- (01$\bar{1}$8) rhombohedral Mn$_3$GeBr$_8$ surface in R$\bar{3}$m, from the bulk band edges: ML-HSE06 ionization energy 6.80 eV
- CsHo(SeO3)2 in Pnma: ML-r²SCAN (remark: without LO-TO splitting) highest phonon wavenumber at q = 0 (without LO–TO splitting) 889 cm⁻¹
- glassy As-Sb-Te-S (29 at.% Sb, 17 at.% Te and 15 at.% S, balance As): ML-r2SCAN+rVV10 (remark: a learned potential made the glass) Young's modulus of elasticity 25.1 GPa
- amorphous As59Al27Sr14 oxynitride with 8% N: ML-r²SCAN (remark: a learned potential made the glass) formation energy per atom (ΔE$_f$) -2.31 eV per atom
- glassy Mg-Se-Al-Sb (30 at.% Se, 21 at.% Al and 16 at.% Sb, balance Mg): ML-r2SCAN with HSE06's shift (remark: a learned potential made the glass; this method failed a lab check) estimated Tauc gap 1.91 eV
- amorphous Sb26Si19As21Se34: ML-r2SCAN+D3 (remark: a learned potential made the glass) formation energy per atom (ΔE$_f$) -0.09 eV per atom
- cubic Cs$_2$RbYF$_6$ in Fm$\bar{3}$m: ML-HSE06 optical permittivity ε$_{opt}$ 2.06
- (20$\bar{2}$1) hexagonal NdNa$_3$Ga$_2$ surface in P6/mmm: ML-r²SCAN surface energy per unit area 0.47 J/m2
- amorphous Mg81Al19 oxynitride with 37% N: ML-r2SCAN with HSE06's shift (remark: a learned potential made the glass; this method failed a lab check) estimated Tauc gap 3.01 eV
- hexagonal YAuGe in P$\bar{6}$2m: ML-r²SCAN estimated band-gap energy 0.00 eV
- Rh(111) on rhenium diboride-type ReB$_2$(10$\bar{1}$0): ML-r2SCAN+rVV10 (remark: this method failed a lab check) reversible work per unit area to separate the interface into two free surfaces 5.23 J/m2
- monoclinic YNd(AsO$_4$)$_2$ in P2$_1$/c: ML-r²SCAN m$_e$* 0.55 m_0
- Ta(110) contact to ML antimonene: ML-r2SCAN+rVV10 energy per unit area to separate the interface into unrelaxed slabs 1.82 J/m2
- TiTe$_2$ contact to ML SnS: ML-r2SCAN+rVV10 energy per unit area to separate the interface into unrelaxed slabs 0.33 J/m2
- orthorhombic CsAc$_2$F$_7$ in Cmmm: ML-r²SCAN hole effective mass 5.9 m_0
- Ga$_2$AsP(001)/ScP interface: ML-r2SCAN with HSE06 band edges (remark: this method failed a lab check) electron injection barrier 1.14 eV
- triclinic Ba$_{24}$NbMo$_7$O$_{48}$ in P1: ML-r²SCAN (remark: without LO-TO splitting) highest phonon wavenumber at q = 0 (without LO–TO splitting) 806 cm⁻¹
- tetragonal SrY$_2$PtO$_5$ in P4/mbm: ML-r²SCAN ε$_s$ 26.7
- orthorhombic Y$_5$Sn$_2$Bi$_2$ in Cmce: ML-r2SCAN+rVV10 Drude plasma energy ħΩ_p 1.55 eV
- orthorhombic MgP$_2$ in Pna2$_1$, Ga on the P site (GaP), optimal growth conditions for forming the defect: ML-r2SCAN with HSE06 band edges (remark: further charges may be stable) energy of defect formation with the Fermi level at the gap centre 2.30 eV
- monoclinic CsTi$_3$GaS$_4$ in Pm: ML-r2SCAN+rVV10 B$_0$ 40.1 GPa
- P2/c InNbO4(110) on C2/m Ga2O3(100): ML-r2SCAN+rVV10 with HSE06 band edges E$_v$(InNbO$_4$) - E$_v$(Ga$_2$O$_3$) -0.11 eV
- orthorhombic Y$_3$As$_2$S in Immm: ML-HSE06 estimated band-gap energy 0.00 eV
- Tl$_3$Mg/amorphous HfO$_2$ stack: ML-r²SCAN (remark: a learned potential made the glass) work per unit area to separate the interface without relaxation 1.04 J/m2